Surrogate-model predictions

ML-HSE06 run on 4H-silicon carbide in P6_3mc, No. 186, Cl–Pd complex (ClC–PdSi) finished: pairing energy (isolated defects minus complex) for neutral defects = 4.38 eV
ML-estimated HSE06 run on wurtzite GaN in P63mc, Si on Ga's site next to a vacancy of N (remark: shallow levels aren't counted) finished: charge-state transition level (+/2+) referenced to the VBM = 2.43 eV
surrogate r2SCAN run on θ-alumina in C2/m, No. 12, migration of the Fe interstitial, q=0 finished: migration barrier = 0.18 eV
surrogate HSE06 run on monoclinic HfO2 in P21/c, As on O's site next to Mg on Hf's site finished: pairing energy (isolated defects minus complex) for EF = Ev + Eg/2 = 0.73 eV
ML-estimated HSE06 run on quartz (silica) in P3_221, No. 154, Br–C complex (BrO–CSi) finished: pairing energy (isolated defects minus complex) for neutral defects = 1.66 eV
estimated HSE06 run on c-silicon, Bi–K complex (Bi_Si–K_i) (remark: shallow levels aren't counted) finished: charge-state transition level (0/2+) referenced to the VBM = 0.91 eV
ML-estimated HSE06 run on monoclinic zirconia, W–Be complex (W_Zr–Be_i) finished: pairing energy (isolated defects minus complex) for EF = Ev + Eg/2 = -0.43 eV